A fitted model's guesses for real and hypothetical materials

Ta(110) on Al2SiO5(101) | ML-r2SCAN+rVV10 with HSE06 band edges | Schottky barrier Φn 2.50 eV